ML estimates for materials that may not exist (not first-principles results).

monolayer WSSe (Se side down) on Td-WTe2 by ML-r2SCAN+rVV10 => unrelaxed work of separation 0.27 J/m²